| crystal | symmetry | system | functional | remark | result |
|---|---|---|---|---|---|
| half-Heusler TbPtSb | - | Rb interstitial defect (Rbᵢ), in the growth regime where the defect forms most readily | ML-r2SCAN with HSE06 band edges | further charges may be stable | formation energy with Fermi level in mid gap 5.4 eV |
| LiAsH4 | P42/nmc | - | ML-r2SCAN | - | estimated band gap 3.2 eV |
| Ce13O14Te12 | P-3m1 | - | ML-r2SCAN+rVV10 | - | shear modulus 33 GPa |
| MgHf4TiCo5Sb5Te | P3m1 | F on Te's site | an ML model of the study of a defect (r2SCAN+rVV10, against HSE06's band edges) | further charges may be stable | defect's formation energy in mid-gap, under the growth that favours it 2.1 eV |